Machine-learning estimates, not calculations

At the ML-predicted HSE06 level, the B_Si-F_i pair in orthorhombic Si2N2O shows a neutral complex dissociation energy of 1.95 eV.

According to ML-predicted r2SCAN, the 0 state of the Mg interstitial in silicon has a kinetic barrier to long-range diffusion of 1.33 eV.

At the ML-predicted HSE06 level, interstitially diffusing Hf, q = +4 in Si3N4 (β-phase) shows a kinetic barrier to long-range diffusion of 0.74 eV.

At the estimated r2SCAN level, mobile interstitial Ga [+1] in ZnO (wurtzite) shows a kinetic barrier to long-range diffusion of 0.78 eV.

According to estimated HSE06, the P_Hf substitutional defect paired with Sr at a site normally held by Hf at nearest-neighbour distance in monoclinic HfO2 has a binding energy (positive if they attract) (between neutral defects) of 4.25 eV.

According to ML-predicted r2SCAN, diffusing Mo interstitials [0] in LaAlO3 (R-3c) (rhombohedral) has a migration enthalpy of 1.7 eV.

At the surrogate r2SCAN level, H(i)^-1 in Ga2O3 (β-phase) shows a migration barrier of 1 eV.

According to estimated HSE06, S on N's site next to a vacancy of Ga in wurtzite GaN has a binding energy (positive if they attract) (Fermi level at the conduction band's bottom) of 2.9 eV.

At the ML-estimated r2SCAN level, Nb_int(+1) in θ-Al2O3 shows a migration energy of 0.74 eV.

At the estimated HSE06 level, a vacancy on the O sublattice next to substitutional C on the O site in cassiterite (SnO2) shows a neutral-state association energy of 1.83 eV.

At the estimated HSE06 level, Fe substituting for Si directly beside a vacancy left by a missing C atom in 4H-SiC (remark: shallow levels aren't counted) shows an energy of the -1/-2 transition above the valence band top of 2.64 eV.

At the ML-predicted HSE06 level, a nearest-neighbor pair of interstitial Cr and a Mg atom occupying an Al site in wurtzite AlN shows a charge-neutral pair binding energy of 4.18 eV.